* MgGa2Ge (space group P4/mmm): ML-r2SCAN volume-normalised absorption cross-section of a small spherical particle in water over 400–700 nm 4.86 μm²/μm³